Estimated by a model fitted to DFT

* P-6m2 WN(10-12) on F-43m ErNiSb(110): ML-r2SCAN+rVV10 (remark: this method failed a lab check: work of separation) work of separation 3.17 J/m²
* film of cubic VN(100) on cubic LaCd(110): ML-r2SCAN+rVV10 work of separation 1.76 J/m²
* film of rhombohedral Bi(0001) on cubic ZrIr₃(100): ML-r2SCAN+rVV10 work of separation 2.71 J/m²
* Pm-3m HoHg(110) on P63/mmc WSe2(0001): ML-r2SCAN+rVV10 (remark: this method failed a lab check: work of separation) work of separation 0.99 J/m²
* film of body-centered tetragonal In(001) on B1 KI(100): ML-r2SCAN+rVV10 (remark: this method failed a lab check: work of separation) work of separation 0.28 J/m²
* film of cubic NiAl(110) on tetragonal AlInAs₂(100) [zincblende (110)]: ML-r2SCAN+rVV10 (remark: this method failed a lab check: work of separation) work of separation 1.69 J/m²
* film of rhombohedral MgTiO₃(01-12) on tetragonal AgInSe₂(101): ML-r2SCAN+rVV10 work of separation 0.61 J/m²
* I4/m Nb5Se4(110) on P-3m1 CaMg2N2(10-11): ML-r2SCAN+rVV10 (remark: this method failed a lab check: work of separation) work of separation 1.32 J/m²
* Pm-3m ScRh3(110) on Im-3m W(110): ML-r2SCAN+rVV10 work of separation 5.39 J/m²
* film of MAX-phase Ti₂GaN(0001) on cubic ScB₁₂(111): ML-r2SCAN+rVV10 work of separation 8.53 J/m²
* film of benitoite-type BaTiSi₃O₉(0001) on hexagonal GaN(0001)A: ML-r2SCAN+rVV10 work of separation 2.54 J/m²
* film of cubic TiN(100) on orthorhombic Na₂PtO₂(011): ML-r2SCAN+rVV10 (remark: this method failed a lab check: work of separation) work of separation 0.77 J/m²